Properties predicted by machine learning.

Ca2GeO4 in I4/mmm, potassium at an interstitial site / ML-r²SCAN, against HSE06's band edges / defect's deepest level, from the nearer band edge: 0.73 eV
C3H9NSeTi in P21/c / ML-r²SCAN+SOC / r2SCAN gap with the coupling: 2.18 eV
Rb2Mg2Be3F12 in P213 / ML-r²SCAN shifted to the HSE06 gap / refractive index at 589 nm: 1.38
Hg5TeS4 in I-4m2 / ML-r²SCAN+rVV10 / width of hyperbolic range: 0.000 eV
AgBiOS in P4/nmm / ML-r²SCAN shifted to the HSE06 gap / refractive index at 589 nm (across c): 3.39
W2ReBe4B4 in I4/mmm / ML-DFT (r2SCAN) / width of hyperbolic range: 0.000 eV
MgFe2Zn6 in C2/m / ML-DFT (r2SCAN) / width of hyperbolic range: 0.000 eV
Ga5Si2As5Te4 in C222 / ML-r²SCAN+rVV10 shifted to the HSE06 gap / refractive index at 589 nm (along c): 3.92